| compound | space group | functional | modulus of elasticity in shear [GPa] |
|---|---|---|---|
| Y<sub>3</sub>Ge<sub>3</sub>O<sub>10</sub>F | #14 | ML-r²SCAN | 52 |
| Ag<sub>5</sub>Cr<sub>3</sub>O<sub>12</sub> | #164 | ML-r²SCAN | 13.0 |
| CsSrPO<sub>4</sub> | #62 | ML-r²SCAN | 29.0 |
| Fe<sub>3</sub>AgPd | #162 | ML-r²SCAN | 43.2 |
| Sc6RhZn2 | Immm | ML-r²SCAN | 33.1 |
| CoHgInS<sub>3</sub> | #20 | ML-r²SCAN+rVV10 | 18.3 |
| PbAl<sub>2</sub>Si<sub>2</sub>O<sub>8</sub> | #147 | ML-r²SCAN+rVV10 | 37.6 |
| La<sub>3</sub>ZnO | #221 | ML-r²SCAN | 36.5 |
| CaMg<sub>8</sub>Cu<sub>4</sub> | #139 | ML-r²SCAN | 26.9 |
| AuSSc4Te2 | P2/m | ML-r²SCAN+rVV10 | 39.8 |
| Ba<sub>2</sub>Zn<sub>2</sub>Bi<sub>3</sub> | #12 | ML-r²SCAN+rVV10 | 20.8 |
| Ga<sub>2</sub>Au<sub>2</sub>Sn<sub>5</sub> | #2 | ML-r²SCAN | 14.5 |